Calculated results with some random noise added

Compound & Symmetry & Case & Method & Remark & Result \\
\hline
diamond cubic Si & No. 227 & Ga–S complex (Ga_Si–S_Si) & approximate DFT-HSE06 & - & binding energy (positive if they attract) (Ga_Si(-1) + S_Si(+1) → Ga_Si–S_Si(0)) 1.42 eV \\
α-GaN & - & Sc–Ga complex (Sc_Ga–Gaᵢ) & approximate DFT-HSE06 & Sc_Ga–Ga_i(+3) has rearranged away from the named sites & binding energy (positive if they attract) (Sc_Ga(0) + Ga_i(+3) → Sc_Ga–Ga_i(+3)) 1.13 eV \\